Machine-learning estimates, not calculations

At the ML-predicted r2SCAN+rVV10 level, Zr2Si(101) on a MgB2(0001) substrate shows a work of separation of 4.74 J/m².

At the ML-predicted r2SCAN+rVV10 level, Sr3SiO(100) on a ZnSe(110) substrate shows a work of separation of 1.25 J/m².

According to ML-predicted r2SCAN+rVV10, Ti(0001) on TiO2(101) (rutile structure) (remark: this method failed a lab check: a work of adhesion's change between two substrates) has a work of separation of 3.54 J/m².

According to ML-predicted r2SCAN+rVV10, P-3m1 TiTe2(0001) on Pna21 ZnSiN2(100) (remark: this method failed a lab check: work of separation) has a work of separation of 0.5 J/m².

According to ML-predicted r2SCAN+rVV10, P-1 HfZrO4(101) [baddeleyite (-101)] on R-3m RbSmSe2(10-11) has a work of separation of 0.91 J/m².

According to ML-predicted r2SCAN+rVV10, LiGa(110) on a HgIn(10-14) substrate has a work of separation of 1.31 J/m².

At the ML-predicted r2SCAN+rVV10 level, CoAl(110) bonded to GaN(11−20) (remark: this method failed its lab check) shows a work of separation of 2.09 J/m².

At the ML-predicted r2SCAN+rVV10 level, SrHfO3(001) on a LiAlSi(110) substrate shows a work of separation of 1.88 J/m².

According to ML-predicted r2SCAN+rVV10, I41/amd Sn(110) on F-43m InAs(110) (remark: this method failed a lab check: work of separation) has a work of separation of 0.92 J/m².

At the ML-predicted r2SCAN+rVV10 level, Na(110) bonded to VB(111) (remark: this method has passed no lab check, and failed one on pairs that react) shows a work of separation of 1.34 J/m².

At the ML-predicted r2SCAN+rVV10 level, Ba2SnO4(001) on a SrMg2Bi2(0001) substrate shows a work of separation of 1.05 J/m².

At the ML-predicted r2SCAN+rVV10 level, Mo(110) on a LuMg(100) substrate shows a work of separation of 3.4 J/m².

At the ML-predicted r2SCAN+rVV10 level, Pd3Sn(111) on a trigonal SiO2(10-10) substrate (remark: this method failed a lab check: work of separation) shows a work of separation of 1.83 J/m².

According to ML-predicted r2SCAN+rVV10, TaAs(001) on a ScAlN2(110) [wurtzite (10-10)] substrate (remark: this method failed a lab check: work of separation) has a work of separation of 2.95 J/m².

At the ML-predicted r2SCAN+rVV10 level, Al3Sc(111) bonded to tetragonal zirconia-structured HfO2(001) (remark: this method failed a lab check: a work of adhesion's change between two substrates) shows a work of separation of 1.27 J/m².

At the ML-predicted r2SCAN+rVV10 level, Zr2Ni(110) on an AlGaN2(010) [wurtzite (10-10)] substrate (remark: this method failed a lab check: work of separation) shows a work of separation of 3.17 J/m².